Crystal; Symmetry; Case; Theory; Result
In₃Ta₃Pt₂; R32, #155; -; ML-r2SCAN; best-axis ρλ 22.3 ×10⁻¹⁶ Ω m²
La₂Zn₃Ge₃; Pmmm, #47; -; ML-r2SCAN; absorptive part of the interband relative permittivity at 5 eV 7.83
MnYInTe₃; P2₁/m, #11; -; ML-HSE06; estimated E_g^dir 1.54 eV
Sr₅Mg₄Ag; P4/mmm, #123; -; ML-r2SCAN; DOS(E_F) 0.85 per eV per atom
Ba₂AgF₆; P4₂/mnm, #136; -; ML-r2SCAN; net magnetic moment μ 0.041 μB per atom
CaPd₃V₅; Cmcm, #63; -; ML-r2SCAN; formation enthalpy with spin-orbit coupling -0.18 eV atom⁻¹
ScPt5; Cmmm; -; ML-r2SCAN; bulk resistivity × electron mean free path 10.0 ×10⁻¹⁶ Ω m²
Zr₁₂V; R3̄m, #166; -; ML-r2SCAN; imaginary dielectric function ε_2(633 nm) 26.0
K2YPuO6; Fm-3m; (311) surface; ML-r²SCAN+U; E − E_VBM of occupied surface states 0.56 eV
ScNiBi; F4̄3m, #216; -; ML-r²SCAN+rVV10 shifted to the HSE06 gap; 589 nm absorption coefficient due to k-conserving transitions 45.0 per μm
Zr₃Be₂Ba₂Sb₂; P3̄m1, #164; -; ML-r2SCAN; atomic volume 27.1 Å³ per atom
Sr₃MoO₆; R3̄, #148; -; ML-r²SCAN+U; elastic stiffness constant C11 168 GPa